Estimated by a model fitted to DFT

alpha-Al2O3, P on Al's site next to Zn on Al's site
functional: ML-predicted HSE06
remark: shallow levels aren't counted
ε(+2/+1) above the valence band maximum: 0.19 eV